Surrogate-model predictions

Ni3Sn4 (001) (C2/m) deposited on NiSb2 (110) (Pnnm) by ML-predicted r2SCAN+rVV10 -> separation work 1.8 J/m2
NiSb (10-10) (P63/mmc) deposited on Nb3Te4 (10-10) (P63/m) by ML-predicted r2SCAN+rVV10 -> separation work 1.02 J/m2